Estimated by a model fitted to DFT

compound & method & remark & work of separation (WoS) [J m-2] \\
\hline
film of cubic YIr$_2$(100) on rhombohedral Ti$_5$Al$_2$C$_3$(0001) & ML-r²SCAN+rVV10 & - & 4.57 \\
film of monoclinic Ni$_3$Sn$_4$(001) on cubic Rb$_2$TeCl$_6$(110) & ML-r²SCAN+rVV10 & this method failed a lab check: work of separation & 0.37 \\